A machine-learned model estimated all of the following values to approximate the stated functional; they are not calculations or measurements. Some random noise has been added.

Question: For the Nb interstitial at the Si(110) face beneath a layer of PtSn (relaxed from COD 1539840) (remark: an idealized interface), what is the minimum segregation energy (interface minus semiconductor interior, at the most favourable site) in estimated r2SCAN? Answer: about -1.6 eV.
Method: estimated HSE06; property: defect-defect binding energy; structure: a defect pair in BN (P63/mmc) with one La atom in place of a host B atom next to P at a site normally held by N (remark: all defects neutral); value: 1.2 eV.
Within estimated HSE06, the neutral-pair binding energy (positive when the pair is more stable than its separate neutral parts) for the Ta_Hf substitutional defect with one vanadium atom in an interstitial position as its nearest neighbour in HfO2 (Pca21) comes to about 1.18 eV.
What does estimated HSE06 give for the total association energy (energy released when the vacancy and all dopants come together, all species neutral) of a cluster of one C and three Al substituted next to a vacancy in Ge (Fd-3m)? about 1.71 eV.
If you need the energy of segregation (dopant at the optimal interface site minus dopant in the semiconductor) for one Zn atom in place of a host Si atom located at the Si(110)/HfN (rock salt) boundary (remark: an idealized interface), estimated r2SCAN gives -1.6 eV.
